# Machine-learning estimates for possibly hypothetical materials

compound & symmetry & system & functional & remark & result \\
\hline
LaZn$_{5}$ on H-terminated diamond(111) & - & - & ML-r²SCAN & - & interface energy per unit area -0.11 J/m2 \\
PdLiGeO$_{4}$ & Imma, orthorhombic & (101) slab & ML-r²SCAN & - & ionisation energy 4.87 eV \\
niobium trisulfide & P$\bar{1}$, triclinic & H interstitial, in the growth that favours it most & ML-r2SCAN+rVV10 with HSE06 band edges & further charges may be stable & formation energy for E$_{F}$ in the middle of the band gap 1.37 eV \\
ordered Cs$_{1.5}$Li$_{4.5}$Mg$_{2}$Hg$_{3}$Te$_{3}$Se$_{5}$ & C2/m, monoclinic & - & ML-r²SCAN & - & estimated band-gap energy 1.50 eV \\
film of yttrium nitride (100) [Fm$\bar{3}$m] on gallium nitride (10$\bar{1}$0) [P6$_{3}$mc], coincidence cell 2 & - & - & ML-r2SCAN+rVV10 with HSE06 band edges & - & valence band offset (YN relative to GaN) 1.18 eV \\
La$_{5}$As$_{4}$Se & C2/m, monoclinic & - & ML-r2SCAN+rVV10 & - & estimated band-gap energy 0.00 eV \\
SrCrAs$_{2}$O$_{8}$ & C2/m, monoclinic & at 300 K & ML-r2SCAN+U & - & lattice thermal conductivity κ$_{l}$ in the absence of isotopic disorder 2.63 W/mK \\
Pm-3m CuAu3(110) on P3121 BaZnO2(10-10) & - & - & ML-r2SCAN+rVV10 with HSE06 band edges & this method failed a lab check & n-type Schottky barrier height 1.93 eV \\
TlRhSe & Pbca, orthorhombic & - & ML-r2SCAN+rVV10 & - & compression modulus 80 GPa \\
F-43m GaP(110) on P21/c Ca3WO6(010) & - & - & ML-r2SCAN+rVV10 with HSE06 band edges & - & valence band offset (GaP relative to Ca$_{3}$WO$_{6}$) 3.08 eV \\
amorphous Ge$_{21}$As$_{43}$Te$_{28}$Se$_{8}$ (at.%) & - & - & ML-r2SCAN+rVV10 & a learned potential made the glass & mass density 5.06 g/cm³ \\
VMgBO$_{4}$ & P2$_{1}$/c, monoclinic & - & ML-r2SCAN+U & - & hole effective mass m$_{h}$* 10.6 m_0 \\
VIr3 on AlGaSb2(001) & - & - & ML-r²SCAN & - & interface energy per unit area 0.70 J/m2 \\
carbon(0001) [P6$_{3}$/mmc]/lanthanum yttrium oxide (100) [Pnma] stack & - & - & ML-r2SCAN+rVV10 with HSE06 band edges & this method failed a lab check & n-type Schottky barrier height 4.55 eV \\
Ca3GeSe3S & Pmn21 & - & ML-HSE06 & - & electronic contribution to the dielectric constant 7.60 \\
BaAg$_{2}$GeS$_{4}$ & I$\bar{4}$2m, tetragonal & Ag–Ba antisite pair, charge: 0 & ML-r²SCAN & - & energy cost of swapping two nearby atoms 1.60 eV \\